ML-r2SCAN meta-GGA predicts that GeIn2O4S in No. 57 has an ε_s of 12.5. ML-r2SCAN meta-GGA gives Rb3Na(TeO3)2 in P-3m1 an ε_s of 7.0. ML-r2SCAN meta-GGA gives Cu6Eu3Ga3Mo2O21 in No. 15 an ε_s of 20.9. ML-r2SCAN and r2SCAN+rVV10 predicts that Mg2TlV2S2F11 in Cmc21 has an ε_s of 8.7. ML-r2SCAN+U and HSE06 gives Mn3O2(SO4) in R3 an ε_s of 8.8. ML-r2SCAN meta-GGA gives AuGa3O6 in No. 10 an ε_s of 11.4. ML-HSEsol gives CuBrTeS in Fdd2 an ε_s of 11.2. ML-r2SCAN meta-GGA predicts that Al2Cu3O6Sc in No. 193 has an ε_s of 10.3.